1. Si₁₋ₓGeₓ (x = 0.71875)/Ge heterojunction, coherently strained to (110)-oriented Si: ML-HSE06 + spin-orbit coupling estimated bandgap of Si₀.₂₈₁₂₅Ge₀.₇₁₈₇₅ 0.497 eV